- 3C-SiC(100) contacted by YSe: ML-r2SCAN interface energy 1.61 J/m²
- c-BN(110) contacted by WIr3: ML-r2SCAN interface energy 4.45 J/m²
- Si(100) contacted by Rh2Ge, with Y segregated at the interface: ML-r2SCAN interface energy -0.91 J/m²
- Ge(100) contacted by MgIr2: ML-r2SCAN interface energy 0.41 J/m²